the amorphous ZrO2–WCo interface was studied in ML-r²SCAN (remark: a learned potential made the glass), where its unrelaxed work of separation equals 2.9 J/m². Within ML-r²SCAN, Ga3CrO6 (space group R-3m) is found to have a formation energy from the elements of -2.1 eV atom⁻¹. The (1 1 1) surface plane of ErRh6Ga (space group P4/mmm) was studied in ML-r²SCAN, where its work function φ equals 4.2 eV. Within ML-r2SCAN+rVV10, Pd4InGe (space group Pmc2_1) is found to have a shear modulus G of 40 GPa. Within ML-r2SCAN+rVV10 with HSE06 band edges, LiCl(001) (rock salt type) covered by TiN(001) is found to have a Φ_Bn of 2.6 eV. CaAg on SiGe(110) was studied in ML-r2SCAN with HSE06 band edges (remark: this method failed a lab check), where its Φ_Bn equals 0.7 eV. Ta41Si23 (space group P422) was studied in ML-r²SCAN, where its plasma energy equals 2.2 eV. Within ML-HSE06 + spin-orbit coupling, the SiGe (65.625% Ge)–Si heterointerface on a (001) Si0.34375Ge0.65625 substrate (remark: this method failed a lab check) is found to have an E_c(Si) - E_c(Si0.34375Ge0.65625) of -0.6 eV.